Surrogate-model predictions for real and hypothetical materials

Q: What does ML-r2SCAN shifted to the HSE06 gap give for Rb3Ir2H9 [P63/mmc]?
A: The n∞ is 1.79.

Task: estimate the ML-r2SCAN+rVV10 shifted to the HSE06 gap result for orthorhombic Au2H2F3NO [P212121].
Answer: n∞ 2.08

Q: What does ML-r2SCAN+rVV10 shifted to the HSE06 gap give for orthorhombic BaMg2Se3 (barium magnesium selenide) [Cmcm]?
A: The n∞ is 2.28.

Task: estimate the ML-r2SCAN+U shifted to the HSE06 gap result for rhombohedral Hg3Cr2O8 (mercury chromium oxide) [R-3m].
Answer: n∞ 2.38

Task: estimate the ML-r2SCAN shifted to the HSE06 gap result for monoclinic Na5RaTaP4 (sodium radium tantalum phosphide) [Cc].
Answer: n∞ 2.57

Task: estimate the ML-r2SCAN+rVV10 shifted to the HSE06 gap result for CTe [P-3m1].
Answer: n∞ 3.22

Q: What does ML-r2SCAN+rVV10 shifted to the HSE06 gap give for AcBr2F [R3m]?
A: The n∞ is 1.84.

Task: estimate the ML-r2SCAN shifted to the HSE06 gap result for cubic GaNb3N6 (gallium niobium nitride) [Ia-3].
Answer: n∞ 3.52

Q: What does ML-r2SCAN shifted to the HSE06 gap give for monoclinic Ba2Zr2CuLiF14 [C2/c]?
A: The n∞ is 1.580.

Q: What does ML-r2SCAN+rVV10 shifted to the HSE06 gap give for K2SbNpS4 [P2/m]?
A: The n∞ is 2.54.

Task: estimate the ML-r2SCAN shifted to the HSE06 gap result for monoclinic Hf3O5 (hafnium oxide) [C2/c].
Answer: n∞ 2.68

Task: estimate the ML-r2SCAN+rVV10 shifted to the HSE06 gap result for tetragonal HoAgS2 (holmium silver sulfide) [P-421m].
Answer: n∞ 2.58

Q: What does ML-r2SCAN+rVV10 shifted to the HSE06 gap give for rhombohedral Tl2MgHgBr6 (thallium magnesium mercury bromide) [R3]?
A: The n∞ is 2.16.

Task: estimate the ML-r2SCAN shifted to the HSE06 gap result for rhombohedral GaNdO3 (gallium neodymium oxide) [R-3c].
Answer: n∞ 2.05

Task: estimate the ML-r2SCAN+U shifted to the HSE06 gap result for monoclinic Fe2Pd(V2O7)2 [P21/c].
Answer: n∞ 2.23

Q: What does ML-r2SCAN shifted to the HSE06 gap give for tetragonal SmZnSbO [P4/nmm]?
A: The n∞ is 3.22.